Approximate values from a learned model for real and hypothetical materials (not first-principles results):

Formula	Symmetry	System	Functional	Remark	(+1/0) charge transition level above the VBM [eV]
Ba2MgBi2	Cmc2_1	La replacing Ba	ML-r²SCAN+rVV10 with HSE06 band edges	further charges may be stable	1.0
In7AlAs8	F-43m	Ce on In's site	ML-r²SCAN+rVV10 with HSE06 band edges	further charges may be stable	0.2